None of the values below was calculated or measured; each is a machine-learned estimate of what the named method would yield. Some random noise has been added.

Using ML-estimated r2SCAN+rVV10, we find that the film-substrate work of separation (including relaxation, with the impurity remaining on the surface where it is more stable) for a layer of Au(111) on a substrate of MoB(112) (α-MoB structure) with an amount of B equivalent to 2/3 ML sandwiched between them (remark: this method has passed no lab check, and failed one on pairs that react) is 2.2 J/m².
In ML-estimated r2SCAN, the work of separation associated with Ag(111) in contact with rock salt-type SrO(001) across an interface containing Si at a dose of 1.2e15 cm^-2 (remark: not checked against measurements) is 0.8 J/m².
As for an interface holding an amount of B equivalent to 0.92 ML between Au(111) and RuO2(100) (rutile structure) (remark: not checked against measurements), the work of adhesion (energy per area to part the interface into relaxed surfaces, leaving the impurity where the energy is lower) with ML-estimated r2SCAN comes out at 0.6 J/m2.
The table lists the ML-estimated r2SCAN+rVV10 work of separation (relaxed, with the impurity staying on whichever surface gives the lower energy) for a layer of V(110) on a substrate of Hf-ended SrHfO3(101) (orthorhombic perovskite structure) with 10.5 N atoms per square nanometre sandwiched between them (remark: this method failed a lab check: a work of adhesion's change between two substrates) as about 1.73 J/m².
ML-estimated r2SCAN+rVV10 puts the film-substrate work of separation (including relaxation, with the impurity remaining on the surface where it is more stable) for Ag(111) on TiSi2(001) (C49 structure) with B at an areal density of 9.1 nm^-2 between them (remark: this method has passed no lab check, and failed one on pairs that react) at 1.9 J/m2.
Here the relaxed separation energy per unit area for the Al(111)/B-ended TaB2(0001) (aluminium diboride structure) junction incorporating B at a dose of 5.2e14 cm^-2 (remark: this method has passed no lab check, and failed one on pairs that react) is given by ML-estimated r2SCAN+rVV10 as 2.2 J/m2.
[ML-estimated r2SCAN] The relaxed work of separation for Rh(111) on rutile-type IrO2(101) with 6.1 atoms of Cl per square nanometre where the two meet (remark: not checked against measurements) is 0.3 J/m².
The ML-estimated r2SCAN functional places the work of separation for Cd(0001)/V-ended cubic perovskite-type SrVO3(001) with B at a coverage of 0.89 ML between film and substrate (remark: not checked against measurements) at about 0.8 J/m2.
ML-estimated r2SCAN | the interface between Pb(001) and ζ-Fe2N-type Mo2C(101) containing B at 7.1 atoms per nm² (remark: not checked against measurements) | relaxed adhesion energy (work per area to split the interface, minimized over which surface keeps the impurity) | 1.3 J/m2
Method: ML-estimated r2SCAN+rVV10; property: work of separation; structure: a layer of Ir(111) on a substrate of rhombohedral MoB2-type MoB2(01-12) with 8.1e14 S atoms per square centimetre sandwiched between them (remark: this method has passed no lab check, and failed one on pairs that react); value: 1.1 J/m2.
For In(101) deposited over 12.0 atoms of Zr per square nanometre on Ta2C(0001) (anti-CdI2 structure) (remark: this method has passed no lab check, and failed one on pairs that react), ML-estimated r2SCAN+rVV10 gives the relaxed work of adhesion as about 2.8 J/m2.
ML-estimated r2SCAN puts the relaxed work of separation for the Au(111)/B-type pentoxide-type Nb2O5(111) boundary decorated with H at 1/3 monolayer coverage (remark: not checked against measurements) at about 0.1 J/m².
Estimated work of separation (relaxed separated slabs minus the joined interface, per unit area, with the impurity on its preferred side) for Au(001) in contact with FeB-type TiSi(110) across an interface containing 9.9 atoms/nm² of Cl (remark: not checked against measurements) (ML-estimated r2SCAN): about 0.2 J/m2.
